At the ML-r2SCAN+U and HSE06 level, FrCsRb4Fe2O5 (P63mc) shows a static dielectric constant ε0 of 10.
At the ML-HSE06 level, C7H6BrN5 (P-1) shows an estimated VBM–CBM gap of 4.1 eV.
At the ML-r2SCAN, quasi-harmonic to first order level, MnZnMoPd7 (Cmcm) shows an average linear CTE at 300 K (r2SCAN) of 13 10⁻⁶/K.
According to ML-r2SCAN+rVV10, K(NH3)2Br (C2/c) has a formation energy from the elements of -0.7 eV atom⁻¹.
At the ML-r²SCAN level, the (211) surface of ScFeIr (Imma) shows a DFT-r2SCAN adsorption energy of atomic oxygen of -2.4 eV.
At the ML-r²SCAN level, AgCuV2O6 (C2/c) shows a valence-band hole effective mass of 7 mₑ.
According to ML-r2SCAN+rVV10 with HSE06 band edges, cubic MgAu(110) deposited on rhombohedral RbDyO2(10-14), coincidence cell 2 (remark: this method failed a lab check; 4f levels left out) has a Schottky barrier Φn of 1.8 eV.
At the ML-HSE06+SOC level, GaAs0.5625P0.1875Sb0.25/Al0.6875Ga0.3125As0.75Sb0.25 on In0.25Ga0.75P(001) (remark: this method failed a lab check) shows a conduction band discontinuity ΔEc (positive if higher in Al0.6875Ga0.3125As0.75Sb0.25) of -0.2 eV.
At the ML-r²SCAN level, CaHf4As2Pd6O26 (P-3) shows a formation energy from the elements of -1.8 eV atom⁻¹.
At the ML-r2SCAN+rVV10 level, Ba3SnS5 (P4/ncc) shows a valence-band hole effective mass of 1.6 mₑ.
At the ML-r²SCAN level, the Ga_Ca–Ca_Ga double antisite in Ca5Ga3 (P63/mcm) (charge: 0) shows a close anti-site pair energy of 1.8 eV.
According to ML-r²SCAN, Mg4Mn2Ga3Ni6Pd5 (R-3) has a formation energy from the elements of -0.4 eV atom⁻¹.